{"compound": "TiGaGe", "space_group": "Cmcm", "system": "(131) surface", "method": "ML-r2SCAN", "work function [eV]": 4.17}